## calcium in nickel at 900 K
ML-r²SCAN results
GB segregation free energy: -1.58 eV

## Mn in Al at 400 K
ML-r²SCAN results
GB segregation free energy: -0.10 eV

## lanthanum in silver at 800 K
ML-r²SCAN results
GB segregation free energy: -0.89 eV

## lanthanum in aluminum at 650 K
ML-r²SCAN results
GB segregation free energy: -1.80 eV

## lanthanum in iridium at 900 K
ML-r²SCAN results
GB segregation free energy: -2.18 eV

## yttrium in tungsten at 600 K
ML-r²SCAN results
GB segregation free energy: -1.87 eV

## germanium in nickel at 700 K
ML-r²SCAN results
GB segregation free energy: -0.37 eV

## bromine in aluminum at 850 K
ML-r²SCAN results
GB segregation free energy: -1.60 eV

## tin in copper at 450 K
ML-r²SCAN results
GB segregation free energy: -0.63 eV

## Sn in hcp Co at 750 K
ML-r²SCAN results
GB segregation free energy: -0.56 eV

## phosphorus in titanium at 900 K
ML-r²SCAN results
GB segregation free energy: -0.65 eV

## Re in Cu at 750 K
ML-r²SCAN results
GB segregation free energy: -0.26 eV